Neural-network predictions for real and hypothetical materials

crystal, symmetry, functional, estimated band gap [eV]
Ag3NbS4, Pmn2_1, ML-HSE06+D3, 2.1
NiRhCuSb, F-43m, ML-HSE06 hybrid DFT, 0.0
Au8GeS6, Pna2_1, ML-HSE06+D3, 2.0
RbTlBr3, P21/c, ML-HSE06 hybrid DFT, 1.9
Mg2Be2N2IBr, Pbca, ML-HSE06 hybrid DFT, 4.3
Cs4US5, I4, ML-HSE06 hybrid DFT, 2.3
Zr7Mo16SiO64, C2/m, ML-HSE06 hybrid DFT, 4.4
Y3ScO6, Pnnm, ML-HSE06 hybrid DFT, 4.6
Pu3I7Cl, P3m1, ML-HSE06 hybrid DFT, 0.0
ScGaSiO5, P21/c, ML-GW (G0W0@r2SCAN), 7.1
InAg6BiS6, Cm, ML-evGW0, 1.3
Zn7SiAg2Te3Se3O4, P-1, ML-DD-r2SCANH with spin-orbit coupling, 2.1
C12H13FO2, P2_1, ML-HSE06 hybrid DFT, 4.7
KMgNbSe, P-1, ML-HSE06 hybrid DFT, 0.0
CrHf14ZrO32, P1, ML-HSE06 hybrid DFT, 2.8
HfTh7Bi8Se16N8, P4/nmm, ML-HSE06 hybrid DFT, 0.8